Formula & Symmetry & System & Functional & Ionization potential [eV] \\
\hline
magnesium metasilicate(001) slab & No. 2 & from the bulk band edges & ML-HSE & 8.36 \\
ZnMoO4 & Pnma & (100) surface, from the bulk band edges & ML-r²SCAN & 8.20 \\
TiFe$_3$O$_5$(132) slab & No. 63 & from the bulk band edges & ML-r2SCAN+U & 4.36 \\
H$_{16}$C$_{23}$N$_5$Cl$_3$O$_{17}$(001) slab & No. 2 & from the bulk band edges & ML-r²SCAN & 6.35 \\
MoP$_2$O$_7$(001) slab & No. 4 & from the bulk band edges & ML-r²SCAN & 8.05 \\
Y$_3$ZrAl$_3$Ge$_5$S$_6$O$_{15}$(010) slab & No. 2 & from the bulk band edges & ML-r²SCAN & 6.71 \\
Ca$_2$Sc$_2$SiS$_7$(11-20) slab & No. 173 & from the bulk band edges & ML-r2SCAN+rVV10 & 5.01 \\
LaYSiS$_5$(110) slab & No. 129 & from the bulk band edges & ML-r2SCAN+rVV10 & 6.08 \\
MgHgCa2S4 & I-42m & (001) surface, from the bulk band edges & ML-r²SCAN & 6.36 \\
FeVMoO$_7$(010) slab & No. 2 & from the bulk band edges & ML-HSE & 8.56 \\
ordered Cd$_{0.2}$Zn$_{0.8}$S(11-20) slab & No. 156 & from the bulk band edges & ML-HSE & 6.37 \\
Cr2O3 & Ia-3 & (110) surface, from the bulk band edges & ML-r²SCAN & 5.66 \\
MgB16N16 & R3m & (11-20) surface, from the bulk band edges & ML-HSE & 5.85 \\
Zn$_3$Sn$_2$O$_7$(100) slab & No. 36 & from the bulk band edges & ML-r²SCAN & 6.71 \\
BaGaO$_2$(O$_2$) & No. 2 & (100)-oriented surface, from the bulk band edges & ML-HSE & 6.17 \\
Ra$_2$HgO$_2$Br$_2$(20-1) slab & No. 12 & from the bulk band edges & ML-HSE & 6.19 \\
BaCu$_4$S$_3$(100) slab & No. 63 & from the bulk band edges & ML-r²SCAN & 3.82 \\
Y$_2$ScN$_3$(10-12) slab & No. 164 & from the bulk band edges & ML-HSE & 3.77 \\
LuPSe$_4$(100) slab & No. 14 & from the bulk band edges & ML-HSE & 6.34 \\
K$_2$ZnV$_2$O$_7$(100) slab & No. 113 & from the bulk band edges & ML-r²SCAN & 5.95 \\
ordered Ba$_{0.2}$Ca$_{0.8}$S(001) slab & No. 139 & from the bulk band edges & ML-HSE & 4.90 \\
NaGe & P21/c & (11-1) surface, from the bulk band edges & ML-HSE & 3.27 \\
ZnGa$_2$ZrN$_4$(010) slab & No. 7 & from the bulk band edges & ML-r²SCAN & 5.20 \\
YZnNpO$_6$(0001) slab & No. 163 & from the bulk band edges & ML-HSE & 8.50 \\
calcium metatantalate(010) slab & No. 55 & from the bulk band edges & ML-HSE & 7.54 \\
RaSe & Pm-3m & (211) surface, from the bulk band edges & ML-HSE & 4.42 \\
MgZn$_2$Te$_3$(01-15) slab & No. 166 & from the bulk band edges & ML-r2SCAN+rVV10 & 5.26 \\
CaMgNH & Pmmn & (001) surface, from the bulk band edges & ML-r²SCAN & 3.77 \\
Bi$_2$Fe$_2$Sb$_2$O$_9$(100) slab & No. 55 & from the bulk band edges & ML-HSE & 5.38 \\
Mg$_2$(BF$_4$)F$_3$(101) slab & No. 62 & from the bulk band edges & ML-HSE & 11.25 \\
Ca$_2$HgSiTe$_4$(101) slab & No. 121 & from the bulk band edges & ML-HSE & 4.90 \\
Ba$_2$TiSnO$_6$(110) slab & No. 225 & from the bulk band edges & ML-r²SCAN & 6.65 \\